Approximate values: calculated results with some random noise added.

According to approximate HSE, the trap level E$_{t}$ − E$_{v}$ (3+/+) for C on O's site next to Mo on In's site in bixbyite In2O3 (Ia-3) (remark: a level of C_O–Mo_In may be missing) equals about 1.56 eV.
Question: For Be on Ga's site next to N on O's site in beta-Ga2O3 (C2/m) (remark: Be_Ga–N_O(+6) has rearranged away from the named sites; the host may rearrange around Be_Ga–N_O(+6); Be_Ga–N_O(+6) may not be converged), what is the E$_{b}$ (positive means attraction) for Fermi level at the host's own trapped hole's level in approximate HSE? Answer: 2.77 eV.
Modelling F solute in Ni at 700 K with approximate r²SCAN, one finds that the grain boundary segregation energy for the lowest-energy site is about -1.08 eV.
Turning to a film of P$\bar{3}$m1 ZrSe$_{2}$(0001) on P$\bar{3}$m1 ZrS$_{2}$(0001), the approximate r2SCAN+rVV10 with HSE06 band edges conduction band offset of ZrSe$_{2}$ with respect to ZrS$_{2}$ amounts to about 0.1 eV.
Question: For a Fm$\bar{3}$m Ir$_{2}$P(100)/P$\bar{3}$m1 Ba$_{3}$MgNb$_{2}$O$_{9}$(01$\bar{1}$1) stack (remark: this method failed a lab check: a barrier's change between two metals on one substrate), what is the electron Schottky barrier in approximate r2SCAN+rVV10 with HSE06 band edges? Answer: about 1.55 eV.
The approximate r²SCAN prediction for the site energy w.r.t. the main interface site (substitutional, bulk-like Si) of substitutional Zn on Ge or Si sites at the Ge/Si(001) interface (1.69×10¹⁴ per cm²) is 0.8 eV.
Here the hole Schottky barrier for an Al$_{3}$Ir/a-Al$_{2}$O$_{3}$ stack (remark: a learned potential made the glass; doubtful) is given by approximate r2SCAN with HSE06 band edges as about 4.96 eV.
Based on approximate HSE, the partitioning energy (bulk In$_{0.5}$Ga$_{0.5}$As minus bulk InP) for Mn substituting for Ga or In at the In$_{0.5}$Ga$_{0.5}$As/InP(001) interface (1.43×10¹⁴ per cm²) is estimated at -0.13 eV.
The value we adopt for the approximate HSE trap level E$_{t}$ − E$_{v}$ (+/0) of a defect pair of Ta at the Hf position and Lu at the Hf position in monoclinic hafnium oxide (P2$_{1}$/c, No. 14) is about 0.46 eV.
Approximate r2SCAN+rVV10 with HSE06 band edges valence band offset of PbI$_{2}$ with respect to MoTeSe for 1L-MoTeSe/1L-PbI$_{2}$ (remark: this method failed a lab check: barrier for holes): about -0.95 eV.
In the case of a defect pair of N at the O position and Ga at the Mg position in rock-salt magnesium oxide, the E$_{b}$ (positive means attraction) for Ga$_{Mg}^{+}$ + N$_{O}^{+}$ ⇌ (Ga$_{Mg}$–N$_{O}$)$^{2+}$ from approximate HSE is about 0.03 eV.
For the W$_{sep}$ for P4$_{2}$/nmc Zn$_{3}$P$_{2}$(001) with a Fm$\bar{3}$m HgF$_{2}$(100) overlayer, the approximate r2SCAN+rVV10 value is 2.26 J m-2.
As for Si$_{0.75}$Ge$_{0.25}$ on (001) Si with C substitution for either Ge or Si at the interface (1.69×10¹⁴ per cm²) (remark: the alloy is an ordered stand-in), the segregation energy from bulk Si$_{0.75}$Ge$_{0.25}$ with approximate r²SCAN comes out at -0.06 eV.
In approximate r²SCAN, the segregation energy from bulk In$_{0.5}$Ga$_{0.5}$As associated with B substituting for Al, Ga or In at the In$_{0.5}$Al$_{0.5}$As/In$_{0.5}$Ga$_{0.5}$As(001) interface (0.72×10¹⁴ per cm²) is -0.05 eV.
Note on Ag migration by the interstitial mechanism in CaF2 (Fm-3m, fluorite-type, charge 0, unpaired electrons: 1): migration barrier for 3D diffusion with approximate HSE is about 0.84 eV.
According to approximate HSE06+SOC, the conduction band offset of In$_{0.75}$Ga$_{0.25}$As with respect to In$_{0.875}$Al$_{0.125}$As$_{0.5}$P$_{0.5}$ for the In$_{0.875}$Al$_{0.125}$As$_{0.5}$P$_{0.5}$/InGaAs (75% In) interface on a (001) InP substrate equals about -0.3 eV.
Approximate r2SCAN (VASP, on a learned potential's structure, grain ang: 14, mesh ang: 32, relaxed ang: 10) | a (11$\bar{2}$2) boundary between ruthenium grains with interstitial carbon impurities in cavities 2 and 3 | grain boundary segregation energy per defect | -1.06 eV
